Neural-network predictions for materials that may not exist (not calculations)

We ran ML-r²SCAN on the cesium yttrium beryllium fluoride CsYBeF₆ (#11) and found that its electron density of states mass is 0.62 m_e.